NiP2O6 [C2/c] by ML-r2SCAN+U => ΔE to next CB (same spin) 0.00 eV
WCo2Zn [P31m] by ML-r2SCAN => solar absorptance αs (opaque) 42.2 %
Ba3CoTaO7 [Pm] by ML-r2SCAN+U shifted to the HSE06 gap => direct absorption onset at α = 10 μm⁻¹ 3.46 eV
CoIn6Br8 [R-3] by ML-r2SCAN+rVV10 shifted to the HSE06 gap => refractive index along the c axis at 589 nm 2.69
Cs3Sc2H9 [R-3c] by ML-r2SCAN shifted to the HSE06 gap => refractive index at 589 nm 1.86
MgHf4In [Cmmm] by ML-r2SCAN => lowest plasmon frequency 15.1 eV
SrCa2Mn3O9 [P21] by ML-r2SCAN+U => mean sound velocity vm 5.19 km s⁻¹
KCo2ThRu2 [P42/mcm] by ML-r2SCAN => unsigned degree of spin polarisation at EF 4.9 %
ThNiGe [P63/mmc] by ML-r2SCAN => real part ε1 of the complex permittivity for 633 nm light 2.2
Cu2InSnTe4 [I-42m] by ML-r2SCAN+rVV10 => SOC-corrected cohesive energy 3.04 eV/atom
ordered Ba0.5Ca2.5Sb2 [P-1] by ML-r2SCAN+rVV10 and r2SCAN => hole polaron effective mass 0.60 mₑ
Ca2ZnMoN4 [I-42m] by ML-r2SCAN => refraction index 2.48
C6H8BKO4 [Cmc21] by ML-r2SCAN+rVV10 => mh* along c 6.8 mₑ
Sr2Fe2Ge [C2/c] by ML-r2SCAN => unscreened Drude plasma energy 1.52 eV
Gd2Sn2Ge3 [C2/m] by ML-r2SCAN+rVV10 => Pugh ratio (K/G) 1.93
NdTe2Se [Cmcm] by ML-r2SCAN+rVV10 => C13 32 GPa
YAgTeSe4 [Imma] by ML-r2SCAN => Fröhlich coupling constant α for holes 1.03
Ti2Ni3CoAl2 [P3m1] by ML-r2SCAN => solar absorptance αs (opaque) 46.4 %
Ca3Ra3As4P2 [P-62m] by ML-r2SCAN+rVV10 => energy of the next conduction band above the lowest one 0.29 eV
SrPd3Al2 [P6/mmm] by ML-r2SCAN => DOS(EF) 0.230 per eV per atom
Fr2TeOF4 [Cmcm] by ML-r2SCAN + spin-orbit coupling => coefficient α of the linear-in-k spin splitting in the conduction band 0.0000 eV Å
Li2VNbO6 [R3] by ML-r2SCAN => frequency of the highest polar LO mode 901 1/cm
OsBrN4OF6 [I-42m] by ML-r2SCAN+rVV10 => C44 5.6 GPa
LuCo4Si2 [P42/mnm] by ML-r2SCAN => absorption cross section per unit volume of a small sphere in water from 400 to 700 nm 16.4 μm²/μm³
amorphous germanium titanium scandium oxide (Ti/(Ge+Ti+Sc) = 0.37, Sc/(Ge+Ti+Sc) = 0.05) by ML-r2SCAN+rVV10 (remark: a learned potential made the glass) => bond length (mean) 1.833 Å
Co2NiCu [I-4m2] by ML-r2SCAN => volume per atom 10.9 Å³ per atom
Y2TiAgO [P4/mmm] by ML-r2SCAN => C66 52.0 GPa
HgW4O12 [Im-3m] by ML-r2SCAN => C44 86.0 GPa
CsAuO [I4/mmm] by ML-r2SCAN+rVV10 => highest LO phonon frequency at Γ 570 1/cm
LiCoB4O6F3 [P21/c] by ML-r2SCAN+U => VB1–VB2 splitting in the spin channel of the VBM 0.002 eV
Pd4Cu3Zn [R-3m] by ML-r2SCAN => average interband dielectric loss factor ε″ over the 800–2500 nm band 31.2
Ti3VAl2N2 [P3m1] by ML-r2SCAN => C13 93 GPa